Cr2Tl3NaO8 in P-3m1; ML-r²SCAN shifted to the HSE06 gap; Abbe coefficient: 13.1
LuAlK2Ge2 in Ibam; ML-r²SCAN+rVV10; electron effective mass along the c axis: 0.66 mₑ
C20H20S4Hf in I-4; ML-r²SCAN+rVV10 shifted to the HSE06 gap; n(589 nm): 1.94
SmHg2AgO4 in I-42m, at 300 K; ML-DFT-r2SCAN; phononic thermal diffusivity: 0.84 mm²/s
Cs2S2O6 in P6_3mc; ML-r²SCAN+rVV10; predicted derivative of the smallest direct gap with respect to ln V: -1.56 eV
Ca14La14AlInRu2 in P-6; ML-DFT-r2SCAN; maximum sphere-projected spin moment: 0.24 Bohr magnetons
NiNb2N4 in P1; ML-DFT-r2SCAN; predicted min. direct gap: 0.59 eV
Mn2RhC in P321; ML-DFT-r2SCAN; reflectivity for light of wavelength 650 nm: 58.3 %
BeHgSe2 in Pmc2_1; ML-DFT-r2SCAN; elastic constant C12: 41 GPa
Bi2CuPdO6 in P21/c; ML-r²SCAN+U; separation of the two highest valence bands in the VBM spin channel: 0.005 eV
ZrFe2O5 in P-1; ML-DFT-HSE06; maximum magnetic moment on an individual atom: 3.9 Bohr magnetons
CoCr7La2NO2 in Cmcm; ML-DFT-r2SCAN; imaginary part of the interband dielectric function at 1 eV: 25.9
Ag2SeS4 in P-42m, Se vacancy, in the growth that favours it most; ML-r²SCAN+rVV10 with HSE06 band edges (remark: further charges may be stable); ΔE_f(q = 0) with the Fermi energy at the VBM: 0.90 eV
HgSrSe2 in Pmc2_1; ML-r²SCAN+rVV10 shifted to the HSE06 gap; refractive index n in the crystallographic c direction at λ = 589 nm: 3.08
Sn5Mg3 in R-3m; ML-DFT-r2SCAN; longitudinal wave speed c_L: 3.29 km s⁻¹
In3PRuS6 in C2/c; ML-DFT-r2SCAN; elastic constant C11: 88 GPa